Surrogate-model predictions

According to surrogate r2SCAN+rVV10, P63/mcm Ti5Si3(0001) on Fm-3m AcH2(111) has a work per unit area to separate the interface into two free surfaces of 2.41 J m⁻². At the surrogate r2SCAN+rVV10 level, PrPt₂(100) (Fd3̄m) covered by YPt₂(110) (Fd3̄m) shows a work per unit area to separate the interface into two free surfaces of 3.47 J m⁻². According to surrogate r2SCAN+rVV10, F-43m ZnTe(110) on P21/m HfSe3(001) has a work per unit area to separate the interface into two free surfaces of 0.2 J m⁻². According to surrogate r2SCAN+rVV10, CrN(100) (Fm3̄m) covered by TlAsS₂(001) (P2₁/c) has a work per unit area to separate the interface into two free surfaces of 0.8 J m⁻². According to surrogate r2SCAN+rVV10, Y(0001)/Ta-terminated TaN(101̄2) (tungsten carbide type) (remark: this method has passed no lab check, and failed one on pairs that react) has a reversible work per unit area to separate the interface into two free surfaces of 2.81 J m⁻². At the surrogate r2SCAN+rVV10 level, R-3 YI3(0001) on R-3m Bi2Te2Se(0001) shows a work per unit area to separate the interface into two free surfaces of 0.22 J m⁻². At the surrogate r2SCAN+rVV10 level, R-3m MoB2(01-12) on Fd-3m Bi2Ru2O7(111) shows a work per unit area to separate the interface into two free surfaces of 2.82 J m⁻². According to surrogate r2SCAN+rVV10, ZrSe₃(001) (P2₁/m) covered by NbIr₃(111) (Pm3̄m) (remark: this method failed a lab check: work of separation) has a work per unit area to separate the interface into two free surfaces of 1.69 J m⁻². According to surrogate r2SCAN+rVV10, P6/mmm FeSn(10-10) on P63/mmc Nb2GaC(0001) has a work per unit area to separate the interface into two free surfaces of 3.57 J m⁻². According to surrogate r2SCAN+rVV10, Th₂N₂Te(101) (I4/mmm) covered by InSe(0001) (P6̄m2) has a work per unit area to separate the interface into two free surfaces of 0.49 J m⁻². According to surrogate r2SCAN+rVV10, Li(110)/scheelite-type CaMoO₄(112) (remark: this method failed a lab check: a work of adhesion's change between two substrates) has a reversible work per unit area to separate the interface into two free surfaces of 1.31 J m⁻². According to surrogate r2SCAN+rVV10, Fd-3m Ge(110) on I4/mcm BaTe2(112) has a work per unit area to separate the interface into two free surfaces of 0.88 J m⁻². According to surrogate r2SCAN+rVV10, Si₃N₄(101̄0) (P31c) covered by Rh(110) (Fm3̄m) (remark: this method failed a lab check: work of separation) has a work per unit area to separate the interface into two free surfaces of 2.83 J m⁻². According to surrogate r2SCAN+rVV10, Ir₂Si(010) (Pnma) covered by ZrB₂(101̄1) (P6/mmm) has a work per unit area to separate the interface into two free surfaces of 4.23 J m⁻². According to surrogate r2SCAN+rVV10, Pm-3m YPd3(111) on P63/mmc Ru(0001) has a work per unit area to separate the interface into two free surfaces of 3.7 J m⁻². At the surrogate r2SCAN+rVV10 level, Cu₁₅Si₄(110) (I4̄3d) covered by CuAu(110) (P4/mmm) shows a work per unit area to separate the interface into two free surfaces of 2.9 J m⁻².